{"formula": "tetragonal Ag2GaBSe4", "sg": "I-4, No. 82", "case": "Si substitutional on B", "xc": "ML-DFT-HSE06", "remark": "further charges may be stable", "transition level ε(1+/0) measured from the VBM [eV]": 1.87}
{"formula": "rhombohedral YCuO2", "sg": "R-3m, No. 166", "case": "F substitutional on O", "xc": "ML-DFT-HSE06", "remark": "further charges may be stable", "transition level ε(1+/0) measured from the VBM [eV]": 2.63}